1. FrAg2Br3 in Cmcm: ML-r²SCAN+rVV10 hole mass (along c) 1.7 m_e
2. F-43m CdSe(110) on P-3m1 Ge2Sb2Te5(0001): ML-r²SCAN+rVV10 shortest distance across 3.4 Å